Estimated by a model fitted to DFT

Compound	Symmetry	System	Method	Result
monoclinic HfO2	P21/c	complex of an extra, interstitial H atom and a Ni interstitial	ML-estimated HSE06	binding energy (positive if they attract) (Fermi level at the host's own trapped hole's level) -1.24 eV
α-Al2O3	-	Cl atom occupying an O site paired with Ta replacing an Al atom	estimated HSE06	fixed-charge binding energy (q = -1) 1.83 eV